Properties predicted by machine learning for materials that may not exist (not calculations):

Task: estimate the ML-r2SCAN+rVV10 result for ML platinum ditelluride supported on lead(100).
Answer: unrelaxed work of adhesion 0.49 J/m^2